Formula  Symmetry  Theory  Result
Co8Mn2La3  #38  ML-r²SCAN  (ρλ)_max (worst transport axis) 42.2 ×10⁻¹⁶ Ω m²
Ca2NF (calcium nitride fluoride)  #141  ML-r²SCAN  first-order pressure coefficient of the electronic gap 35 meV/GPa